Estimates, from a fitted model

ML-estimated room-temperature thermal conductivity [W/(m K)]
Ag2 Ba1 Se4 Si1 is 0.47
O8 Rb1 Sm1 W2 is 2.5
Cs2 Pd1 Se2 is 1.0
Ni1 S3 Ta1 is 3.1
Fe2 S2 Ta1 is 5.0
Bi1 Eu1 O3 is 2.7
Ag2 Al1 In1 Se4 is 0.60
CaBe2Sb2 is 7.3
AlAs0.3P0.7 is 27
Fe1 Nb1 Sn1 is 8.0
Cd0.19Hg0.81Te is 0.9
Ag5 Rb1 Te3 is 0.19
ZnSnAs1.86P0.14 is 3.1
NbCu3Se0.05S3.95 is 3.9
K0.405Cs0.045Ag0.5InS2 is 1.0
Ce4 O21 Se6 Sr3 is 1.7